# Neural-network predictions for real and hypothetical materials (not simulated directly)

When NiWO4(120) grown on SrCuAs(11-20), lattice match 2 is calculated with ML-r2SCAN+rVV10 with HSE06 band edges, the valence band offset of the film with respect to the substrate is -3.4 eV.
We ran ML-r2SCAN0 on KBa4(AsO4)3 in P6_3 and found that its high-frequency dielectric constant is 2.8.